Machine-learning estimates, not calculations

[ML-HSE06] cubic Y2O3, first-neighbour pair formed by In at a site normally held by Y and a single O vacancy: charge-conserving binding energy for In_Y(0) + v_O(+1) → In_Y–v_O(+1) = 0.41 eV